- KAg2PSe4 (I222): ML-r2SCAN+rVV10 shifted to the HSE06 gap estimated onset–gap separation (E_onset − E_gap) 1.296 eV